Crystal & Symmetry & Functional & Reflectance (λ = 550 nm) [%] \\
\hline
monoclinic Ni1 Sr1 Zn3 & C2 & ML-r2SCAN meta-GGA & 58.8 \\